Machine-learning estimates, not calculations

diamond-cubic germanium, migration of the Cu interstitial, neutral; estimated r²SCAN; migration barrier 0.1 eV
wurtzite AlN in P63mc, vacancy of Al next to interstitial N; estimated HSE06; E_b (neutral pair from neutral constituents, isolated defects minus complex) 4.38 eV
3C-silicon carbide in F-43m, Li dopant on a C site paired with a Mg dopant on a Si site; ML-HSE06; E_b (Li_{C}^{1+} + Mg_{Si}^{0} → (Li_{C}-Mg_{Si})^{1+}, isolated defects minus complex) 3.18 eV
α-tin monoxide, Sr dopant on a Sn site paired with a Mn interstitial; estimated HSE06; E_b (Sr_{Sn}^{0} + Mn_{i}^{2+} → (Sr_{Sn}-Mn_{i})^{2+}, isolated defects minus complex) 0.1 eV
diamond cubic Si in Fd-3m, interstitial Cl next to interstitial Cr; ML-estimated HSE06; E_b (Cl_{i}^{0} + Cr_{i}^{1+} → (Cl_{i}-Cr_{i})^{1+}, isolated defects minus complex) 0.93 eV
alpha-alumina, H interstitial paired with a Mn interstitial; ML-HSE06 (remark: shallow levels aren't counted); (4+/3+) CTL above the VBM 1.38 eV
monoclinic IGZO in P2/m, Al dopant on an In site paired with a Ga vacancy, ordered arrangement of the alloy atoms; surrogate HSE06 (remark: shallow levels aren't counted); (0/2-) CTL above the VBM 1.66 eV
monoclinic hafnium oxide in P21/c, Hf vacancy paired with a K interstitial; estimated HSE06 (remark: shallow levels aren't counted); (0/1-) CTL below the CBM 4.13 eV
rutile germanium dioxide, diffusion of the Ca_{Ge}-V_{Ge} complex, -6 charge state; ML-HSE06; migration barrier 2.51 eV
C in Fd-3m, Cl on C's site next to Ge on C's site; ML-predicted HSE06; E_b (Cl_{C}^{1+} + Ge_{C}^{0} → (Cl_{C}-Ge_{C})^{1+}, isolated defects minus complex) 0.37 eV
bixbyite In2O3 in Ia-3, Li on In's site next to Mo on In's site; surrogate HSE06; E_b (Li_{In}^{2-} + Mo_{In}^{2+} → (Li_{In}-Mo_{In})^{0}, isolated defects minus complex) 1.83 eV
zinc-blende aluminum arsenide, migration of the Si interstitial, +4 charge state; ML-predicted r²SCAN; migration barrier 2.01 eV